Estimated by a model fitted to DFT

Pnma Ni2Si(101) on Pnma SnS(100); estimated r2SCAN+rVV10 (remark: this method failed a lab check: work of separation); work of separation: 1.12 J/m²